Surrogate-model predictions

Q: What does ML-estimated r2SCAN+rVV10 give for a film of body-centered cubic Li(100) on tetragonal Ti₅Si₄(101)?
A: The work of separation per unit area is 2.1 J m⁻².

Q: What does ML-estimated r2SCAN+rVV10 give for MoC(10−11) with a Sr(001) overlayer (remark: this method has passed no lab check, and failed one on pairs that react)?
A: The interface separation energy is 1.8 J m⁻².

Q: What does ML-estimated r2SCAN+rVV10 give for a film of cubic Nb₃Ge(100) on tetragonal Ba₃TiS₅(001) (remark: this method failed a lab check: work of separation)?
A: The work of separation per unit area is 1.2 J m⁻².

Task: estimate the ML-estimated r2SCAN+rVV10 result for a film of tetragonal CuAu(110) on C54 RuAl₂(001) (remark: this method failed a lab check: work of separation).
Answer: work of separation per unit area 3 J m⁻²

Task: estimate the ML-estimated r2SCAN+rVV10 result for a film of B2 TbZn(111) on 3C-Ag(100).
Answer: work of separation per unit area 2.3 J m⁻²

Task: estimate the ML-estimated r2SCAN+rVV10 result for a film of orthorhombic K₂PtS₂(001) on tetragonal K₂PdCl₄(001).
Answer: work of separation per unit area 0.8 J m⁻²

Q: What does ML-estimated r2SCAN+rVV10 give for a film of rhombohedral RbYS₂(11-20) on cubic BaO(100)?
A: The work of separation per unit area is 0.7 J m⁻².

Task: estimate the ML-estimated r2SCAN+rVV10 result for P63mc AlN(11-20) on P2/c InTaO4(010).
Answer: work of separation per unit area 2.9 J m⁻²

Q: What does ML-estimated r2SCAN+rVV10 give for a film of rhombohedral Ni₃S₂(01-12) on cubic Li₂AgSb(110) (remark: this method failed a lab check: work of separation)?
A: The work of separation per unit area is 1.5 J m⁻².

Task: estimate the ML-estimated r2SCAN+rVV10 result for a film of tetragonal CoPt(001) on cubic LiZn(111).
Answer: work of separation per unit area 3.3 J m⁻²

Task: estimate the ML-estimated r2SCAN+rVV10 result for Fd-3m LaRu2(100) on Fm-3m RbH(100) (remark: this method failed a lab check: work of separation).
Answer: work of separation per unit area 1 J m⁻²

Task: estimate the ML-estimated r2SCAN+rVV10 result for Pm-3m ZrRh3(100) on Pm-3m BaSnO3(100) (remark: this method failed a lab check: work of separation).
Answer: work of separation per unit area 2.6 J m⁻²

Task: estimate the ML-estimated r2SCAN+rVV10 result for a film of hexagonal CdSe(11-20) on orthorhombic K₂PtS₂(001).
Answer: work of separation per unit area 0.3 J m⁻²

Q: What does ML-estimated r2SCAN+rVV10 give for P4/mbm V3B2(100) on Fm-3m RbI(100) (remark: this method failed a lab check: work of separation)?
A: The work of separation per unit area is 0.8 J m⁻².

Task: estimate the ML-estimated r2SCAN+rVV10 result for a film of tetragonal VNi₃(101) on rhombohedral NaYS₂(0001) (remark: this method failed a lab check: work of separation).
Answer: work of separation per unit area 0.8 J m⁻²

Task: estimate the ML-estimated r2SCAN+rVV10 result for P63/m Nb3Te4(10-10) on R-3m NaN3(01-12) (remark: this method failed a lab check: work of separation).
Answer: work of separation per unit area 0.7 J m⁻²

Task: estimate the ML-estimated r2SCAN+rVV10 result for a film of orthorhombic Nb₃B₄(001) on hexagonal Nb₃S₄(10-10).
Answer: work of separation per unit area 2.9 J m⁻²

Task: estimate the ML-estimated r2SCAN+rVV10 result for a film of hexagonal TiB₂(10-11) on trigonal Ni₂In₃(01-11).
Answer: work of separation per unit area 2.3 J m⁻²

Task: estimate the ML-estimated r2SCAN+rVV10 result for a film of trigonal TiSe₂(0001) on hexagonal ScB₂(10-11).
Answer: work of separation per unit area 1.2 J m⁻²

Q: What does ML-estimated r2SCAN+rVV10 give for a film of cubic Ir(100) on cubic LaPd₃(111)?
A: The work of separation per unit area is 3.7 J m⁻².

Task: estimate the ML-estimated r2SCAN+rVV10 result for a film of tetragonal Nb₃B₂(100) on cubic Ca(110).
Answer: work of separation per unit area 2.3 J m⁻²

Q: What does ML-estimated r2SCAN+rVV10 give for a film of hexagonal Al₅C₃N(0001) on rhombohedral Ca₂PI(0001)?
A: The work of separation per unit area is 0.2 J m⁻².

Q: What does ML-estimated r2SCAN+rVV10 give for a film of body-centered cubic Nb(111) on orthorhombic Ir₂Si(001)?
A: The work of separation per unit area is 5.3 J m⁻².

Q: What does ML-estimated r2SCAN+rVV10 give for a film of face-centered cubic Pt(110) on rhombohedral RbIO₃(11-20) (remark: this method failed a lab check: work of separation)?
A: The work of separation per unit area is 0.9 J m⁻².